Surrogate-model predictions

compound; method; remark; result
film of tetragonal FeNi (001) on β-Ta2N (11-2-1); ML-estimated r2SCAN+rVV10; -; work per unit area to separate the interface into two free surfaces 4.26 J m⁻²
film of cubic YZn (100) on hexagonal Re (10-11); ML-estimated r2SCAN+rVV10; -; work per unit area to separate the interface into two free surfaces 3.96 J m⁻²
P21/c MoO2(10-1) on P-3m1 CaMg2As2(0001); ML-estimated r2SCAN+rVV10; this method failed a lab check: work of separation; work per unit area to separate the interface into two free surfaces 0.99 J m⁻²
film of tetragonal NbP (101) on cubic AgBr (110); ML-estimated r2SCAN+rVV10; this method failed a lab check: work of separation; work per unit area to separate the interface into two free surfaces 1.5 J m⁻²
film of orthorhombic Nb2B3 (010) on hexagonal LiPd (0001); ML-estimated r2SCAN+rVV10; -; work per unit area to separate the interface into two free surfaces 3.91 J m⁻²
film of hexagonal HfB2 (10-11) on cubic TiW (100) [bcc (100)]; ML-estimated r2SCAN+rVV10; -; work per unit area to separate the interface into two free surfaces 4.25 J m⁻²
film of cubic BeS (110) on monoclinic ScTaO4 (010); ML-estimated r2SCAN+rVV10; -; work per unit area to separate the interface into two free surfaces 0.56 J m⁻²
film of bcc Nb (100) on trigonal CaZn2As2 (10-11); ML-estimated r2SCAN+rVV10; this method failed a lab check: work of separation; work per unit area to separate the interface into two free surfaces 2.21 J m⁻²
film of B2 YAg (110) on cubic ZrO2 (110); ML-estimated r2SCAN+rVV10; this method failed a lab check: work of separation; work per unit area to separate the interface into two free surfaces 2.76 J m⁻²
film of α-Pt2Si (101) on hexagonal Hf5Si3 (0001); ML-estimated r2SCAN+rVV10; -; work per unit area to separate the interface into two free surfaces 3.91 J m⁻²
R-3c InF3(0001) on R-3c Ga2O3(0001); ML-estimated r2SCAN+rVV10; -; work per unit area to separate the interface into two free surfaces 1.36 J m⁻²
Fm-3m ScS(100) on R-3c Fe2O3(0001); ML-estimated r2SCAN+rVV10; this method failed a lab check: work of separation; work per unit area to separate the interface into two free surfaces 1.86 J m⁻²
Fm-3m Cu(111) on Cmcm ScGe(001); ML-estimated r2SCAN+rVV10; -; work per unit area to separate the interface into two free surfaces 2.36 J m⁻²
film of trigonal Ag2F (10-10) on tetragonal CaO2 (001); ML-estimated r2SCAN+rVV10; this method failed a lab check: work of separation; work per unit area to separate the interface into two free surfaces 0.83 J m⁻²
film of tetragonal Ba2ZrO4 (110) on hexagonal InGaO3 (0001); ML-estimated r2SCAN+rVV10; -; work per unit area to separate the interface into two free surfaces 2.07 J m⁻²
film of cubic Li2S (110) on cubic CdF2 (110); ML-estimated r2SCAN+rVV10; -; work per unit area to separate the interface into two free surfaces 1.76 J m⁻²
Fm-3m Ag(111) on Pm-3m TbHg(111); ML-estimated r2SCAN+rVV10; -; work per unit area to separate the interface into two free surfaces 1.95 J m⁻²
film of 4H-CdBr2 (0001) [4H polytype] on tetragonal Sr4As2O (001); ML-estimated r2SCAN+rVV10; -; work per unit area to separate the interface into two free surfaces 0.36 J m⁻²
film of hexagonal Ti2GaC (0001) on paraelectric BaAl2O4 (10-10); ML-estimated r2SCAN+rVV10; this method failed a lab check: work of separation; work per unit area to separate the interface into two free surfaces 2.43 J m⁻²
film of orthorhombic Ta3S2 (010) on hexagonal Cr2AlC (0001); ML-estimated r2SCAN+rVV10; -; work per unit area to separate the interface into two free surfaces 2.18 J m⁻²
Imm2 Cu2SnTe3(101) on P21/m V2O5(001); ML-estimated r2SCAN+rVV10; this method failed a lab check: work of separation; work per unit area to separate the interface into two free surfaces 0.73 J m⁻²
Im-3m V(110) on P-3m1 CaMg2Bi2(10-11); ML-estimated r2SCAN+rVV10; this method failed a lab check: work of separation; work per unit area to separate the interface into two free surfaces 1.65 J m⁻²
film of hexagonal TaB2 (10-11) on zinc-blende ZnTe (110); ML-estimated r2SCAN+rVV10; this method failed a lab check: work of separation; work per unit area to separate the interface into two free surfaces 0.89 J m⁻²
film of rhombohedral Bi (0001) on cubic GaN (110); ML-estimated r2SCAN+rVV10; this method failed a lab check: work of separation; work per unit area to separate the interface into two free surfaces 0.52 J m⁻²
Pnma LaYO3(001) on Fm-3m SnF3(110); ML-estimated r2SCAN+rVV10; -; work per unit area to separate the interface into two free surfaces 1.34 J m⁻²
film of cubic ScSe (100) on PbFCl-type BaHCl (101); ML-estimated r2SCAN+rVV10; this method failed a lab check: work of separation; work per unit area to separate the interface into two free surfaces 0.59 J m⁻²
film of cubic TiRu (110) on WC-type ZrTe (11-20); ML-estimated r2SCAN+rVV10; -; work per unit area to separate the interface into two free surfaces 2.53 J m⁻²
film of cubic TaN (100) on tetragonal CuBSe2 (110); ML-estimated r2SCAN+rVV10; this method failed a lab check: work of separation; work per unit area to separate the interface into two free surfaces 1.11 J m⁻²
film of orthorhombic CaTi2O4 (021) on CsCl-type HoHg (110); ML-estimated r2SCAN+rVV10; -; work per unit area to separate the interface into two free surfaces 2.78 J m⁻²
Co (0001) on V-terminated A15-structured V3Si (001); ML-estimated r2SCAN+rVV10; this method has passed no lab check, and failed one on pairs that react; reversible work per unit area to separate the interface into two free surfaces 4.14 J m⁻²
film of tetragonal CuAu (001) on orthorhombic NiSi (111); ML-estimated r2SCAN+rVV10; -; work per unit area to separate the interface into two free surfaces 3.52 J m⁻²
Cr (110) on orthorhombic perovskite-structured YAlO3 (100); ML-estimated r2SCAN+rVV10; this method failed a lab check: a work of adhesion's change between two substrates; reversible work per unit area to separate the interface into two free surfaces 2.11 J m⁻²